# Predictions of a model fitted to DFT for real and hypothetical materials

Q: What does ML-r²SCAN give for La2(GeN2)3 (space group C2/m, #12)?
A: The effective LO phonon energy ħω_LO is 56 meV.

Task: estimate the ML-r²SCAN shifted to the HSE06 gap result for SrSbF7 (space group P-1, #2).
Answer: birefringence (λ = 589 nm) 0.021